Within ML-r2SCAN+rVV10, a cubic GaN(110)/Si2CN4(100) stack (remark: this method failed a lab check) is found to have a separation work of 1.7 J/m2.
I41md TaAs(001) on Fm-3m GeTe(100) was studied in ML-r2SCAN+rVV10 (remark: this method failed a lab check), where its separation work equals 3.0 J/m2.
a NbSe2(0001)/Y5Si3(0001) stack was studied in ML-r2SCAN+rVV10 (remark: this method failed a lab check), where its separation work equals 2.6 J/m2.
a Mo(100)/HfS3(001) stack was studied in ML-r2SCAN+rVV10 (remark: this method failed a lab check), where its separation work equals 3.1 J/m2.
Within ML-r2SCAN+rVV10, an Au(100)/CaO2(001) stack (remark: this method failed a lab check) is found to have a separation work of 0.7 J/m2.
Within ML-r2SCAN+rVV10, P63/mmc Ti(0001) on Cmce P(010) (remark: this method failed a lab check) is found to have a separation work of 3.1 J/m2.
a V2AlC(0001)/Cu2O(110) stack, coincidence cell 2 was studied in ML-r2SCAN+rVV10 (remark: this method failed a lab check), where its separation work equals 4.2 J/m2.
a CaTiO3(100)/AgGaTe2(110) stack was studied in ML-r2SCAN+rVV10 (remark: this method failed a lab check), where its separation work equals 0.6 J/m2.
a Hf3AlN(001)/AuZn(110) stack was studied in ML-r2SCAN+rVV10 (remark: this method failed a lab check), where its separation work equals 3.1 J/m2.
a VB(111)/HfIr3(111) stack was studied in ML-r2SCAN+rVV10 (remark: this method failed a lab check), where its separation work equals 5.6 J/m2.
Within ML-r2SCAN+rVV10, a Na(100)/Cr3C2(001) stack (remark: this method failed a lab check) is found to have a separation work of 1.3 J/m2.
Within ML-r2SCAN+rVV10, P-4m2 Si3Ge(210) [diamond structure (310)] on I-42d CuGaSe2(101) (remark: this method failed a lab check) is found to have a separation work of 1.4 J/m2.
a Ta(100)/TiTc(100) stack, coincidence cell 2 was studied in ML-r2SCAN+rVV10 (remark: this method failed a lab check), where its separation work equals 6.1 J/m2.
a KMgF3(100)/SrN2O6(111) stack was studied in ML-r2SCAN+rVV10 (remark: this method failed a lab check), where its separation work equals 0.4 J/m2.
Within ML-r2SCAN+rVV10, Im-3m W(100) on R-3m BaNiF6(10-10) (remark: this method failed a lab check) is found to have a separation work of 3.5 J/m2.
Within ML-r2SCAN+rVV10, Ia-3d Y3Al5O12(110) on Pnnm InS(010) (remark: this method failed a lab check) is found to have a separation work of 1.4 J/m2.